ML-r²SCAN predicts that the (111) face of tetragonal Sn2TmZn in P4/nmm has a γ_surf of 0.81 J m-2.
ML-r²SCAN gives MgRuSi in P4/nmm a ħω_p of 3.16 eV.
ML-r²SCAN gives BeSiSbP in Cc a static relative permittivity of 11.8.
ML-r²SCAN gives Hf and Tc on each other's sites in Hf2Nb9Tc in Pmma (charge: 0) an energy required to interchange two atoms on nearby lattice sites of 0.10 eV.